{"formula": "Ni3Al3Ge4", "sg": "Im-3m", "xc": "ML-r2SCAN", "−ε1/ε2 at 633 nm": 0.09}
{"formula": "orthorhombic HfMgAgAl2", "sg": "Imm2", "xc": "ML-r2SCAN", "−ε1/ε2 at 633 nm": 0.05}
{"formula": "tetragonal Sr2C", "sg": "P4/mmm", "xc": "ML-r2SCAN", "−ε1/ε2 at 633 nm": 1.20}
{"formula": "orthorhombic Ti5OK4", "sg": "Immm", "xc": "ML-r2SCAN", "−ε1/ε2 at 633 nm": 0.20}
{"formula": "orthorhombic CaRu4Ga", "sg": "Cmcm", "xc": "ML-r2SCAN", "−ε1/ε2 at 633 nm": 0.18}
{"formula": "PdCrSn", "sg": "I4mm", "xc": "ML-r2SCAN", "−ε1/ε2 at 633 nm": 0.12}
{"formula": "orthorhombic PtAgB", "sg": "Fdd2", "xc": "ML-r2SCAN", "−ε1/ε2 at 633 nm": 0.04}
{"formula": "cubic Hf3Mg3Nb2Ag3Pd10Pt15", "sg": "F-43m", "xc": "ML-r2SCAN", "−ε1/ε2 at 633 nm": 0.06}
{"formula": "rhombohedral La3Ir7Ga2", "sg": "R-3m", "xc": "ML-r2SCAN", "−ε1/ε2 at 633 nm": 0.26}
{"formula": "orthorhombic Ta6Nb5Al", "sg": "Immm", "xc": "ML-r2SCAN", "−ε1/ε2 at 633 nm": 0.50}
{"formula": "monoclinic Mg2Ni2In", "sg": "C2/c", "xc": "ML-r2SCAN", "−ε1/ε2 at 633 nm": 0.34}
{"formula": "monoclinic La4TlC", "sg": "C2/c", "xc": "ML-r2SCAN", "−ε1/ε2 at 633 nm": 0.14}
{"formula": "trigonal Mn2Rh7", "sg": "P-3m1", "xc": "ML-r2SCAN", "−ε1/ε2 at 633 nm": 0.70}
{"formula": "tetragonal Lu2RhTl", "sg": "P4/mmm", "xc": "ML-r²SCAN+rVV10", "−ε1/ε2 at 633 nm": 0.18}
{"formula": "tetragonal La8Y2Mg4Ag4Ir3Pd3", "sg": "P4/mmm", "xc": "ML-r2SCAN", "−ε1/ε2 at 633 nm": 0.35}
{"formula": "tetragonal PtCuIn", "sg": "P4/nmm", "xc": "ML-r2SCAN", "−ε1/ε2 at 633 nm": 1.28}
{"formula": "orthorhombic Ca6Ni2Ag", "sg": "Immm", "xc": "ML-r2SCAN", "−ε1/ε2 at 633 nm": 0.69}
{"formula": "orthorhombic Zn4Ni4BiRu3", "sg": "Fmm2", "xc": "ML-r2SCAN", "−ε1/ε2 at 633 nm": 0.17}
{"formula": "orthorhombic ZnCr3Rh9", "sg": "Pnma", "xc": "ML-r2SCAN", "−ε1/ε2 at 633 nm": 0.44}
{"formula": "tetragonal Zr5Zn3", "sg": "P4/mmm", "xc": "ML-r2SCAN", "−ε1/ε2 at 633 nm": 0.01}
{"formula": "monoclinic Sr5Cu4Au", "sg": "C2/m", "xc": "ML-r2SCAN", "−ε1/ε2 at 633 nm": 0.90}
{"formula": "tetragonal La2CoAuO", "sg": "P4/mmm", "xc": "ML-r2SCAN", "−ε1/ε2 at 633 nm": 0.15}
{"formula": "tetragonal AlZn9Ag3Rh24", "sg": "I4/mmm", "xc": "ML-r2SCAN", "−ε1/ε2 at 633 nm": 0.61}
{"formula": "LaRhGe", "sg": "P21/c", "xc": "ML-r2SCAN", "−ε1/ε2 at 633 nm": 0.00}
{"formula": "hexagonal CCo6Ge", "sg": "P-6m2", "xc": "ML-r2SCAN", "−ε1/ε2 at 633 nm": 0.10}
{"formula": "orthorhombic La4CoInTe", "sg": "Cmcm", "xc": "ML-r2SCAN", "−ε1/ε2 at 633 nm": 0.08}
{"formula": "trigonal YAl2Ge6Pt3", "sg": "P-31m", "xc": "ML-r2SCAN", "−ε1/ε2 at 633 nm": 0.01}
{"formula": "NbVIr4Br2", "sg": "P-4m2", "xc": "ML-r2SCAN", "−ε1/ε2 at 633 nm": 0.00}
{"formula": "Ca4IrGa3", "sg": "Pmm2", "xc": "ML-r2SCAN", "−ε1/ε2 at 633 nm": 0.23}
{"formula": "tetragonal ScMnAlIr3Rh14", "sg": "P4/mmm", "xc": "ML-r2SCAN", "−ε1/ε2 at 633 nm": 0.61}
{"formula": "orthorhombic SrPdTi", "sg": "Pbcm", "xc": "ML-r2SCAN", "−ε1/ε2 at 633 nm": 0.13}
{"formula": "rhombohedral La12Ni2N4O3", "sg": "R-3m", "xc": "ML-r2SCAN", "−ε1/ε2 at 633 nm": 0.25}